Formula & Space group & Theory & abs. cross section per particle volume (small sphere in water, 400–700 nm) [μm²/μm³] \\
\hline
tetragonal Y₂ZrScPd₂Rh₄ & No. 99 & ML-r²SCAN & 18.1 \\